Estimates from a network trained on simulations for real and hypothetical materials (not simulated directly).

Formula  Space group  Functional  Mean energy of the longitudinal polar phonons [meV]
Ba16SnGe3S20  I4  ML-r2SCAN+rVV10 and r2SCAN  25
SrAlH$_5$  P2$_1$/c  ML-r2SCAN meta-GGA  92
Ca$_4$Sc$_6$O$_{12}$S  I-43m  ML-r2SCAN meta-GGA  64
Th2N2S  P63/mmc  ML-r2SCAN meta-GGA  59
Sr$_2$LuSbO$_6$  R-3  ML-r2SCAN meta-GGA  56
SrCaAl4O8  Imm2  ML-r2SCAN meta-GGA  50
KSc$_2$Tl$_2$N$_3$O$_9$  Ibam  ML-r2SCAN meta-GGA  35
PtP$_2$Se$_6$  C2  ML-r2SCAN+rVV10 and r2SCAN  27
NaSr$_9$LaAg$_2$P$_8$  P-4b2  ML-r2SCAN meta-GGA  29
Nb4O9(O2)  P1  ML-r2SCAN meta-GGA  76
BaSn$_2$As$_2$  P4$_2$mc  ML-r2SCAN+rVV10 and r2SCAN  17
tetragonal Mg₂MnWO₆  I-4m2  ML-r2SCAN meta-GGA  67